# ML estimates for materials that may not exist (not first-principles results)

With ML-r2SCAN meta-GGA, we obtain for orthorhombic V$_{15}$HfB$_{16}$ (111) (Pmm2, orthorhombic) a surface energy per unit area of 3.5 J/m2.
With ML-r2SCAN meta-GGA, we obtain for tungsten in aluminum at 450 K a free energy of solute segregation to grain boundaries of -0.4 eV.
With ML-r2SCAN meta-GGA, we obtain for a neutral vacant Pd site in tetragonal PdAg$_3$In$_2$Y$_4$Sr$_2$N$_3$ (I$\bar{4}$m2, tetragonal) (Pd-rich regime) an E$_f$ of 1.7 eV.
With ML-r²SCAN+rVV10, we obtain for rhombohedral Cd$_4$KP$_3$ (10$\bar{1}$4) (R$\bar{3}$m, rhombohedral) a valence band maximum below the vacuum level of 3.8 eV.
Calculations on tetragonal SnSrP$_2$ (110) (I$\bar{4}$2d, tetragonal) with ML-RPBE yield an E$_{ads}$(N) from RPBE of 0.5 eV.
Calculations on triclinic C$_{12}$H$_{16}$CuSe$_8$ (P1, triclinic) with ML-HSE06 hybrid DFT yield an estimated E$_g$ of 0.6 eV.
With ML-r²SCAN and r²SCAN+rVV10, we obtain for triclinic C$_{13}$H$_8$BrNO$_3$S (P$\bar{1}$, triclinic) a static dielectric constant ε$_0$ of 4.1.
Calculations on cubic ThO$_2$(111) on orthorhombic BaPdS$_2$(010), lattice match 2 with ML-r²SCAN+rVV10 with HSE06 band edges yield a ΔE$_v$ (film relative to the substrate) of -2.3 eV.
Calculations on AuCu on Ge(111) with ML-r²SCAN with HSE06 band edges (remark: this method failed a lab check) yield a barrier height Φ$_{Bn}$ of 0.7 eV.
With ML-HSE06 hybrid DFT, we obtain for tetragonal Bi$_2$LaO$_4$Br (102) (P4/mmm, tetragonal) (from the bulk band edges) a valence band maximum below the vacuum level of 6.2 eV.
Calculations on HfZn$_2$/Si(111) with ML-r2SCAN meta-GGA yield an interfacial energy of 0.5 J/m2.
Calculations on P42/mnm TiO2(100) on Pnma Ca2Ge(100) with ML-r²SCAN+rVV10 with HSE06 band edges yield a ΔE$_v$ (film relative to the substrate) of -3.1 eV.
Calculations on monoclinic AlBe$_2$NaS$_4$ (C2/c, monoclinic) with ML-r²SCAN+rVV10 yield a directionally averaged lattice thermal conductivity κ$_l$ at 300 K for a monoisotopic composition (Peierls–Boltzmann equation, r2SCAN) of 4 W/mK.
With ML-r2SCAN meta-GGA, we obtain for LiInSi (F-43m) an orientation-averaged linear expansion coefficient α(300 K) of 14 ppm/°C.
Calculations on ε-ZnO$_2$H$_2$(001) on β-ZrMo$_2$O$_8$(001) with ML-r²SCAN+rVV10 with HSE06 band edges yield a ΔE$_v$ (film relative to the substrate) of 0.4 eV.
With ML-r2SCAN meta-GGA, we obtain for a neutral vacant Co site in orthorhombic Co$_5$Ge$_2$ (Ibam, orthorhombic) (Co-rich regime) an E$_f$ of 0.3 eV.
With ML-r²SCAN with HSE06 band edges, we obtain for a Cl-for-O substitution in monoclinic CuSrSbOSe$_2$ (P2$_1$/m, monoclinic) (remark: further charges may be stable) an acceptor level (-/0) above E$_v$ of 1.4 eV.
With ML-r²SCAN+rVV10, we obtain for tetragonal In$_2$PbMgSe$_4$ (I$\bar{4}$, tetragonal) a directionally averaged lattice thermal conductivity κ$_l$ at 300 K for a monoisotopic composition (Peierls–Boltzmann equation, r2SCAN) of 0.8 W/mK.
With ML-r²SCAN with HSE06's shift, we obtain for amorphous Mg60Sb17Te23 (remark: a learned potential made the glass; this method failed a lab check) an estimated Tauc bandgap E$_g$ of 1.7 eV.
With ML-r²SCAN+rVV10 with HSE06 band edges, we obtain for a tetragonal NbP(001)/tetragonal WO$_3$(001) Schottky contact (remark: this method failed a lab check) a barrier height Φ$_{Bn}$ of -0.9 eV.
Calculations on tetragonal Zr$_5$Sc$_4$ (I4/mmm, tetragonal) with ML-r2SCAN meta-GGA yield a Drude plasma frequency of 2.8 eV.
Calculations on nitrogen in cobalt at 550 K with ML-r2SCAN meta-GGA yield a free energy of solute segregation to grain boundaries of -0.6 eV.
Calculations on cadmium in gold at 900 K with ML-r2SCAN meta-GGA yield a free energy of solute segregation to grain boundaries of -0.2 eV.
With ML-r²SCAN, quasi-harmonic to first order, we obtain for tetragonal MnCd$_3$O$_4$ (P4/mmm, tetragonal) a mean linear thermal expansion coefficient at 300 K from r2SCAN of 12 ppm/°C.
With ML-r²SCAN+rVV10 with HSE06 band edges, we obtain for trigonal MgBe$_2$N$_2$(0001) on tetragonal BaTiO$_3$(100), lattice match 2 a ΔE$_v$ (film relative to the substrate) of 1.9 eV.
With ML-r²SCAN+rVV10 with HSE06 band edges, we obtain for an α-Th(100)/chalcopyrite AgInTe$_2$(110) Schottky contact (remark: this method failed a lab check) a barrier height Φ$_{Bn}$ of -0.1 eV.
Calculations on trigonal TiLi$_2$N$_2$ (10$\bar{1}$2) (P$\bar{3}$m1, trigonal) with ML-r2SCAN meta-GGA yield a surface energy per unit area of 0.9 J/m2.
Calculations on a cubic CoSi(111)/orthorhombic GeF$_2$(101) Schottky contact with ML-r²SCAN+rVV10 with HSE06 band edges (remark: this method failed a lab check) yield a barrier height Φ$_{Bn}$ of 2.5 eV.
With ML-HSE06 + spin-orbit coupling, we obtain for Al0.9375Ga0.0625As0.0625P0.9375/AlAs0.3125P0.4375Sb0.25 on GaAs(001) (remark: this method failed a lab check) a ΔE$_c$ (second layer relative to the first layer) of 0.3 eV.
Calculations on trigonal Pr$_2$O$_2$Se(0001) on InSe(0001) (P6$_3$/mmc) with ML-r²SCAN+rVV10 with HSE06 band edges (remark: 4f levels left out) yield a ΔE$_v$ (film relative to the substrate) of 0.9 eV.
Calculations on tetragonal Al$_2$TbO$_4$Br (P4/mmm, tetragonal) with ML-r2SCAN meta-GGA yield a shear modulus μ of 66 GPa.
With ML-r²SCAN+rVV10, we obtain for Pnnm RuSb2(010) on I4/mcm Ta2B(101) (remark: this method failed a lab check) a work of separation (WoS) of 3.0 J/m2.